{"compound": "BAs(111)B (F-43m) deposited on BeO(10-10) (P63mc)", "method": "ML-r²SCAN+rVV10", "remark": "this method failed a lab check", "separation work [J/m2]": 0.8}
{"compound": "InGaAs (12.5% In)–In0.1875Ga0.8125As0.625P0.375 heterointerface, pseudomorphic on InAs0.9375Sb0.0625(110)", "method": "ML-HSE06 with spin–orbit coupling", "remark": "this method failed a lab check", "band offset CBM(In0.1875Ga0.8125As0.625P0.375) − CBM(In0.125Ga0.875As) [eV]": 0.2}
{"compound": "Ni2Si/3C-SiC(110) Schottky junction", "method": "ML-r²SCAN with HSE06 band edges", "remark": "this method failed a lab check", "Schottky barrier Φn [eV]": 0.6}
{"compound": "C8H7N3OS", "space_group": "P21/c", "method": "ML-r²SCAN and r²SCAN+rVV10", "ε(0)": 4.3}
{"compound": "Ba3 O4 Sr1", "space_group": "P2/m", "method": "ML-r2SCAN", "conduction-band effective mass [m_0]": 0.6}
{"compound": "ScCo/β-Ga2O3(010) Schottky junction", "method": "ML-r2SCAN", "interface energy E_int [J/m2]": -1.9}
{"compound": "Ru(0001)/TiO2-terminated BaTiO3(001)", "method": "ML-r²SCAN+rVV10", "remark": "this method failed a lab check", "ideal work of separation (W_sep) [J/m2]": 2.1}
{"compound": "amorphous Al51Si41Y8 oxynitride with 40% N", "method": "ML-r2SCAN", "remark": "a learned potential made the glass", "static k value": 9}
{"compound": "RbLiCrFeO4", "space_group": "Cc", "method": "ML-r²SCAN+rVV10", "ε(0)": 10}
{"compound": "Bi8 Br8 Ca15 Mg1", "space_group": "Pc", "system": "neutral V(Br) center, bromine-rich environment", "method": "ML-r²SCAN+rVV10", "formation energy [eV]": 4.1}
{"compound": "Au1 Ni1 Rh2 Sc4", "space_group": "P4/mmm", "system": "(103)-oriented surface", "method": "ML-r2SCAN", "surface energy γ [J/m2]": 1.5}
{"compound": "Ir(111) on Ta2Si(101) (CuAl2 structure)", "method": "ML-r²SCAN+rVV10", "remark": "this method failed a lab check", "ideal work of separation (W_sep) [J/m2]": 5.4}
{"compound": "Fr2 H8 Mg3", "space_group": "C2/m", "method": "ML-r2SCAN", "bulk modulus B0 [GPa]": 22}
{"compound": "Ag3 In6 Y2", "space_group": "P-62m", "method": "ML-r2SCAN", "estimated bandgap energy [eV]": 0.0}
{"compound": "Ge1 H2 O6 Te1", "space_group": "P1", "method": "ML-r2SCAN", "electronic contribution to the dielectric constant from r2SCAN": 3.3}
{"compound": "KCaAlTe3", "space_group": "Cmcm", "system": "(061) surface", "method": "ML-r2SCAN", "surface energy γ [J/m2]": 0.3}
{"compound": "In0.125Al0.5625Ga0.3125N–InAlN (6.25% In) heterointerface, pseudomorphic on AlN(0001)", "method": "ML-HSE06 with spin–orbit coupling", "remark": "this method failed a lab check", "band offset CBM(In0.0625Al0.9375N) − CBM(In0.125Al0.5625Ga0.3125N) [eV]": 0.8}
{"compound": "TaB/β-Ga2O3(100) Schottky junction", "method": "ML-r²SCAN with HSE06 band edges", "remark": "this method failed a lab check", "Schottky barrier Φn [eV]": 0.3}
{"compound": "Mg6Zn3Te9S", "space_group": "Cmcm", "system": "temperature: 300", "method": "ML-r2SCAN", "average LTC at 300 K excluding isotope scattering, from r2SCAN Boltzmann transport calculations [W/(m K)]": 2.7}
{"compound": "Mo15 Nb4 W5", "space_group": "C2/m", "system": "(131)-oriented surface", "method": "ML-r2SCAN", "surface energy γ [J/m2]": 3.1}
{"compound": "W2B on CdTe(001)", "method": "ML-r2SCAN", "interface energy E_int [J/m2]": 2.1}
{"compound": "Hf1 In1 Pt1", "space_group": "P-62m", "system": "one hafnium and one platinum atom with their lattice sites swapped, charge: 0", "method": "ML-r2SCAN", "antisite pair formation energy (nearby sites) [eV]": 2.7}
{"compound": "Cu2 In1 Sr1", "space_group": "R-3m", "method": "ML-r2SCAN", "shear modulus μ [GPa]": 24}
{"compound": "cobalt-zirconium-boron metallic glass (64 at.% Co, 10 at.% Zr and 26 at.% B)", "method": "ML-r2SCAN", "remark": "a learned potential made the glass; the modulus is about 15% above a fully relaxed glass's", "elastic modulus (E) [GPa]": 184}